Learned estimates of DFT results (not first-principles results)

| Formula | Symmetry | System | Theory | Remark | Result |
|---|---|---|---|---|---|
| amorphous Al53Sc24La23 oxide | - | - | ML-DFT-r2SCAN | a learned potential made the glass | low-frequency dielectric constant 15.1 |
| YAlO3(10-14) slab | R-3c, #167 | from the bulk band edges | ML-DFT-r2SCAN | - | ionization energy 7.17 eV |
| Y3O2F5 | Pnma, #62 | vacancy on the O sublattice | ML-r2SCAN with HSE06 band edges | further charges may be stable | (0/-) CTL above the VBM 6.70 eV |
| AgTeO4 | Cccm, #66 | - | ML-PBEsol+U | - | ε_s 15.6 |
| P | Cmce | dilute Ge solute | ML-r2SCAN+rVV10 | - | impurity solution energy relative to its pure element 0.67 eV |
| Ga4Sc9Ge7B | R3, #146 | - | ML-DFT-r2SCAN | - | predicted bandgap 0.00 eV |
| MnRb2S2(010) slab | Ibam, #72 | - | ML-r2SCAN+rVV10 | - | ionization energy 2.80 eV |
| Rh(001) on ZrO2(210) (polar orthorhombic hafnia structure) | - | - | ML-r2SCAN+rVV10 with HSE06 band edges | - | n-type Schottky barrier height 2.47 eV |
| MgPtSiSe4 | P21/m | - | ML-DFT-HSE06 | - | optical dielectric constant 7.15 |
| ThRh3(100) (Pm-3m)/Bi2Te3(0001) (R-3m) | - | - | ML-r2SCAN+rVV10 | this method failed a lab check | work of separation 2.43 J/m^2 |
| Ag6Zn3Sn3Se4S8 | Cm | N on S's site | ML-r2SCAN with HSE06 band edges | further charges may be stable | (0/-) CTL above the VBM 0.34 eV |
| amorphous Zr11Si4Se85 | - | - | ML-DFT-r2SCAN | a learned potential made the glass | low-frequency dielectric constant 10.0 |
| Ba2BiV2O11P | P21/c, #14 | O-site N, Δμ at the growth limit of lowest defect ΔH_f | ML-r2SCAN with HSE06 band edges | further charges may be stable | defect formation energy at mid-gap 3.04 eV |
| P63/mmc La(0001) on Pnma Sr2Si(001) | - | - | ML-r2SCAN+rVV10 | this method failed a lab check | work of separation 1.17 J/m^2 |
| AgGa2Pd8(201) slab | C2/m, #12 | - | ML-RPBE | - | adsorption energy of OH calculated with the RPBE functional 0.61 eV |
| FeLa11O18 | P3, #143 | - | ML-r2SCAN+rVV10 | - | bulk modulus 119 GPa |